Estimated by a model fitted to DFT

| Formula | Symmetry | System | Theory | Result |
|---|---|---|---|---|
| cubic MgO | Fm-3m, cubic | nickel dopant on a magnesium site paired with a gallium dopant on a magnesium site | ML-estimated HSE06 hybrid DFT | binding energy for (Ga<sub>Mg</sub>–Ni<sub>Mg</sub>)[3−] from Ga<sub>Mg</sub>[−] + Ni<sub>Mg</sub>[2−] (positive if bound) -0.09 eV |
| α-Al<sub>2</sub>O<sub>3</sub> | - | niobium dopant on an aluminum site paired with a lanthanum dopant on an aluminum site | surrogate HSE06 hybrid DFT | binding energy for (La<sub>Al</sub>–Nb<sub>Al</sub>)[2−] from La<sub>Al</sub>[0] + Nb<sub>Al</sub>[2−] (positive if bound) 0.73 eV |
| zinc-blende AlAs | F-43m, cubic | tungsten dopant on an aluminum site paired with a nitrogen dopant on an arsenic site | ML-estimated HSE06 hybrid DFT | binding energy for (N<sub>As</sub>–W<sub>Al</sub>)[0] from N<sub>As</sub>[0] + W<sub>Al</sub>[0] (positive if bound) 0.65 eV |
| anatase (TiO<sub>2</sub>) | - | tantalum dopant on a titanium site paired with a nitrogen dopant on an oxygen site | ML-predicted HSE06 hybrid DFT | binding energy for (N<sub>O</sub>–Ta<sub>Ti</sub>)[6+] from N<sub>O</sub>[5+] + Ta<sub>Ti</sub>[+] (positive if bound) -0.52 eV |
| 2H-WS<sub>2</sub> | P6<sub>3</sub>/mmc, hexagonal | titanium dopant on a tungsten site paired with a beryllium dopant on a tungsten site | ML-predicted HSE06 hybrid DFT | binding energy for neutral pair from neutral constituents (positive if bound) 0.54 eV |
| cubic InP | F-43m, cubic | carbon at an interstitial site paired with a copper dopant on an indium site | ML-estimated HSE06 hybrid DFT | binding energy for (Cu<sub>In</sub>–C<sub>i</sub>)[+] from Cu<sub>In</sub>[−] + C<sub>i</sub>[2+] (positive if bound) 1.94 eV |
| c-BAs | - | selenium dopant on an arsenic site paired with an indium dopant on a boron site | estimated HSE06 hybrid DFT | binding energy for (In<sub>B</sub>–Se<sub>As</sub>)[−] from In<sub>B</sub>[0] + Se<sub>As</sub>[−] (positive if bound) 0.42 eV |
| wurtzite GaN | P63mc | C on Ga's site next to Y on Ga's site | estimated HSE06 hybrid DFT | binding energy for (C<sub>Ga</sub>–Y<sub>Ga</sub>)[2+] from C<sub>Ga</sub>[2+] + Y<sub>Ga</sub>[0] (positive if bound) 0.79 eV |
| h-BN | - | fluorine at an interstitial site paired with a tungsten dopant on a boron site | estimated HSE06 hybrid DFT | binding energy for (W<sub>B</sub>–F<sub>i</sub>)[2+] from W<sub>B</sub>[2+] + F<sub>i</sub>[0] (positive if bound) 3.35 eV |
| bixbyite In<sub>2</sub>O<sub>3</sub> | Ia-3, cubic | strontium dopant on an indium site paired with a tin dopant on an indium site | ML-predicted HSE06 hybrid DFT | binding energy for E<sub>F</sub> at the CBM (positive if bound) 0.47 eV |
| 3C-SiC | - | nickel at an interstitial site paired with hydrogen at an interstitial site | surrogate HSE06 hybrid DFT | binding energy for (H<sub>i</sub>–Ni<sub>i</sub>)[2+] from H<sub>i</sub>[+] + Ni<sub>i</sub>[+] (positive if bound) -0.21 eV |
| zinc-blende ZnS | F-43m, cubic | fluorine at an interstitial site paired with a vacancy on the zinc sublattice | ML-HSE06 hybrid DFT | binding energy for (V<sub>Zn</sub>–F<sub>i</sub>)[3−] from V<sub>Zn</sub>[2−] + F<sub>i</sub>[−] (positive if bound) -0.87 eV |
| tetragonal SrTiO<sub>3</sub> | - | zinc dopant on a titanium site paired with a scandium dopant on a titanium site | estimated HSE06 hybrid DFT | binding energy for E<sub>F</sub> at the CBM (positive if bound) -0.24 eV |
| Si2N2O | Cmc21 | Ti on Si's site next to interstitial N | ML-predicted HSE06 hybrid DFT | binding energy for (Ti<sub>Si</sub>–N<sub>i</sub>)[+] from Ti<sub>Si</sub>[0] + N<sub>i</sub>[+] (positive if bound) 0.48 eV |
| zircon-type HfSiO<sub>4</sub> | - | vacancy on the silicon sublattice paired with a copper dopant on a silicon site | estimated HSE06 hybrid DFT | binding energy for E<sub>F</sub> at midgap (positive if bound) -1.57 eV |
| sphalerite-type CdTe | - | rhenium dopant on a cadmium site paired with a chlorine dopant on a tellurium site | estimated HSE06 hybrid DFT | binding energy for (Cl<sub>Te</sub>–Re<sub>Cd</sub>)[+] from Cl<sub>Te</sub>[+] + Re<sub>Cd</sub>[0] (positive if bound) 0.25 eV |
| c-Si | - | iron at an interstitial site paired with substitutional nitrogen | ML-estimated HSE06 hybrid DFT | binding energy for neutral pair from neutral constituents (positive if bound) 1.31 eV |
| tetragonal rutile SnO<sub>2</sub> | - | sodium at an interstitial site paired with beryllium at an interstitial site | ML-estimated HSE06 hybrid DFT | binding energy for neutral pair from neutral constituents (positive if bound) -0.29 eV |
| 2H-AlN | - | vacancy on the aluminum sublattice paired with an arsenic dopant on an aluminum site | ML-HSE06 hybrid DFT | binding energy for (As<sub>Al</sub>–V<sub>Al</sub>)[−] from As<sub>Al</sub>[2+] + V<sub>Al</sub>[3−] (positive if bound) 3.54 eV |
| alpha-quartz SiO<sub>2</sub> | - | zirconium dopant on a silicon site paired with a barium dopant on a silicon site | ML-estimated HSE06 hybrid DFT | binding energy for (Ba<sub>Si</sub>–Zr<sub>Si</sub>)[−] from Ba<sub>Si</sub>[−] + Zr<sub>Si</sub>[0] (positive if bound) 0.63 eV |
| 2H-MoS2 | P63/mmc | interstitial K next to interstitial O | ML-estimated HSE06 hybrid DFT | binding energy for neutral pair from neutral constituents (positive if bound) 0.24 eV |
| wurtzite ZnO | - | strontium dopant on a zinc site paired with an iron dopant on a zinc site | ML-estimated HSE06 hybrid DFT | binding energy for E<sub>F</sub> at the VBM (positive if bound) 0.13 eV |
| β-Ga<sub>2</sub>O<sub>3</sub> | - | nitrogen at an interstitial site paired with an yttrium dopant on a gallium site | ML-HSE06 hybrid DFT | binding energy for E<sub>F</sub> at midgap (positive if bound) 0.13 eV |
| m-HfO<sub>2</sub> | - | zirconium dopant on a hafnium site paired with a niobium dopant on a hafnium site | ML-predicted HSE06 hybrid DFT | binding energy for (Nb<sub>Hf</sub>–Zr<sub>Hf</sub>)[−] from Nb<sub>Hf</sub>[−] + Zr<sub>Hf</sub>[0] (positive if bound) 0.02 eV |